The ML-estimated elastic modulus E of Dy3TaS7 has a value of 110 GPa.